Estimated by a model fitted to DFT

compound & symmetry & system & method & result \\
\hline
zinc-blende SiGe & F-43m & Sn on Ge's site next to a vacancy of Si, an ordered alloy & ML-estimated hybrid DFT (HSE06) & binding energy (positive if they attract) (Sn_Ge(0) + v_Si(0) → Sn_Ge–v_Si(0)) 0.78 eV \\
zincite (zinc(II) oxide) & - & defect pair of an interstitial cobalt atom and a substitutional copper impurity at the zinc site (Co$_\text{i}$–Cu$_\text{Zn}$) & surrogate hybrid DFT (HSE06) & binding energy (positive if they attract) (between neutral defects) 1.12 eV \\